Formula & Space group & Case & Theory & Surface formation energy [J m⁻²] \\
\hline
VSi & P42mc & (001) surface & ML-r²SCAN & 2.09 \\
FeTa2Te6(105) surface & P4/mmm, tetragonal & - & ML-r2SCAN+rVV10 & 0.23 \\
ruthenium disulphide(110) surface & Pa-3, cubic & - & ML-r²SCAN & 1.66 \\
ordered Ba0.5Sr0.5PdZn(01-12) surface & P-3m1, trigonal & - & ML-r2SCAN+rVV10 & 0.84 \\